Surrogate-model predictions

* P63/mcm Zr5Al3C(0001) on R-3m SnSb2Te4(0001): ML-estimated r2SCAN+rVV10 (remark: this method failed a lab check: work of separation) work of separation (WoS) 2.1 J/m2
* hexagonal MgB2(0001) on tetragonal CuAlSe2(110): ML-estimated r2SCAN+rVV10 (remark: this method failed a lab check: work of separation) work of separation (WoS) 1.39 J/m2
* NiAl(110) in contact with TaN(10−10) (tungsten carbide type): ML-estimated r2SCAN+rVV10 (remark: this method has passed no lab check, and failed one on pairs that react) interfacial cleavage energy 1.82 J/m2
* monoclinic NbAs2(20-1) on hexagonal Hf(10-10): ML-estimated r2SCAN+rVV10 work of separation (WoS) 3.71 J/m2
* hexagonal Mg(10-11) on hexagonal Pd2Ge(11-21): ML-estimated r2SCAN+rVV10 work of separation (WoS) 2.32 J/m2
* P63/mmc Tc(0001) on Pnnm InS(010): ML-estimated r2SCAN+rVV10 (remark: this method failed a lab check: work of separation) work of separation (WoS) 2.94 J/m2
* I4/m Zr5Te4(110) on Pm-3m ScPd3(100): ML-estimated r2SCAN+rVV10 work of separation (WoS) 2 J/m2
* Ag(111) on Ga-ended Ti2GaC(0001) (211 MAX structure): ML-estimated r2SCAN+rVV10 (remark: this method has passed no lab check, and failed one on pairs that react) interfacial cleavage energy 2.14 J/m2
* cubic TbAs(100) on cubic InAs(100): ML-estimated r2SCAN+rVV10 (remark: this method failed a lab check: work of separation) work of separation (WoS) 1.08 J/m2
* hexagonal Dy(0001) on rhombohedral HgIn(10-14): ML-estimated r2SCAN+rVV10 work of separation (WoS) 2.35 J/m2
* P21/m Ta2Se3(10-1) on C2/m NbAs2(20-1): ML-estimated r2SCAN+rVV10 work of separation (WoS) 0.64 J/m2
* cubic Cu(111) on cubic FeSi(100): ML-estimated r2SCAN+rVV10 (remark: this method failed a lab check: work of separation) work of separation (WoS) 3.57 J/m2
* hexagonal Hf(10-10) on orthorhombic Rb2ZnCl4(011): ML-estimated r2SCAN+rVV10 (remark: this method failed a lab check: work of separation) work of separation (WoS) 0.87 J/m2
* cubic ErMg(111) on monoclinic Nb2Se(001): ML-estimated r2SCAN+rVV10 work of separation (WoS) 1.9 J/m2
* P212121 BaGeO3(001) on P3121 Te(10-10): ML-estimated r2SCAN+rVV10 work of separation (WoS) 0.43 J/m2
* cubic LaZn(110) on orthorhombic Ca2Ge(011): ML-estimated r2SCAN+rVV10 (remark: this method failed a lab check: work of separation) work of separation (WoS) 1.29 J/m2
* Be(0001) in contact with cubic perovskite-structured SrVO3(110): ML-estimated r2SCAN+rVV10 (remark: this method has passed no lab check, and failed one on pairs that react) interfacial cleavage energy 1.78 J/m2
* Ba(110) in contact with HfO2(001) (tetragonal zirconia type): ML-estimated r2SCAN+rVV10 (remark: this method failed a lab check: a work of adhesion's change between two substrates) interfacial cleavage energy 1.27 J/m2
* orthorhombic TiSi(001) on rhombohedral RbLaO2(0001): ML-estimated r2SCAN+rVV10 (remark: this method failed a lab check: work of separation) work of separation (WoS) 0.49 J/m2
* cubic LuRh2(111) on orthorhombic Cu3Al(100): ML-estimated r2SCAN+rVV10 work of separation (WoS) 3.92 J/m2
* cubic PrCd(110) on orthorhombic YFeO3(001): ML-estimated r2SCAN+rVV10 (remark: this method failed a lab check: work of separation) work of separation (WoS) 2.5 J/m2
* orthorhombic Mo2C(101) on hexagonal TiB2(10-12): ML-estimated r2SCAN+rVV10 work of separation (WoS) 4.72 J/m2
* hexagonal Ti3Al(10-10) on cubic YZn(100): ML-estimated r2SCAN+rVV10 work of separation (WoS) 3.17 J/m2
* cubic BaF2(111) on tetragonal RbAlF4(001): ML-estimated r2SCAN+rVV10 work of separation (WoS) 0.11 J/m2
* hexagonal Zr5Ge3(10-10) on hexagonal Zr(0001): ML-estimated r2SCAN+rVV10 work of separation (WoS) 3.58 J/m2
* cubic NbN(100) on cubic Cu3TaSe4(110): ML-estimated r2SCAN+rVV10 (remark: this method failed a lab check: work of separation) work of separation (WoS) 0.91 J/m2
* P6/mmm TiB2(10-12) on Pm-3n W(110): ML-estimated r2SCAN+rVV10 work of separation (WoS) 4.68 J/m2
* hexagonal Pm(0001) on cubic La(111): ML-estimated r2SCAN+rVV10 work of separation (WoS) 1.87 J/m2
* hexagonal Ti3Al(0001) on rhombohedral CaCO3(10-11): ML-estimated r2SCAN+rVV10 (remark: this method failed a lab check: work of separation) work of separation (WoS) 0.85 J/m2
* hexagonal Ti2GaN(0001) on cubic GaAs(111)A: ML-estimated r2SCAN+rVV10 (remark: this method failed a lab check: work of separation) work of separation (WoS) 2.9 J/m2
* cubic ZrC(100) on cubic Cs2PbCl6(100): ML-estimated r2SCAN+rVV10 (remark: this method failed a lab check: work of separation) work of separation (WoS) 0.31 J/m2
* cubic CuCl(111)A on cubic Ar(111): ML-estimated r2SCAN+rVV10 work of separation (WoS) 0.11 J/m2